1. amorphous SiO2/HfO2 with an oxide layer of 50% Nb and 50% Zr, at 10.9×10¹⁴ cations/cm²: ML-DFT-r2SCAN (remark: a learned potential made the glass; this method failed a lab check; the HfO2 is largely crystalline) Vth change -0.11 V
2. ZrTi2Fe15Ge3 (space group P63): ML-DFT-r2SCAN estimated E_gap 0.0 eV